Output of a DFT surrogate for real and hypothetical materials.

the Ga$_{0.6875}$In$_{0.3125}$As/GaP heterojunction, pseudomorphic on Ge(110) was studied in ML-HSE06+SOC, where its predicted first layer's gap equals 0.89 eV.
AlAs/Si0.28125Ge0.65625Sn0.0625 on Si(001) was studied in ML-HSE06+SOC, where its predicted first layer's gap equals 1.44 eV.